ML estimates for real and hypothetical materials (not simulated directly)

Calculations on Ba₁₀Zn₂₀Cu₅Pd₆Rh₉ (No. 129) with ML-DFT-r2SCAN yield a plasma frequency of 2.48 eV.
Calculations on LaMn₅Te₂Ir₁₀ (No. 66) with ML-r²SCAN+rVV10, from the Fermi surface yield a mean plasma frequency of 2.31 eV.
With ML-DFT-r2SCAN, we obtain for La2Fe2Sn2C (P1) a plasma frequency of 1.04 eV.
Calculations on Ta4Zn3CuW4N12 (P4mm) with ML-r²SCAN+rVV10 yield a plasma frequency of 3.15 eV.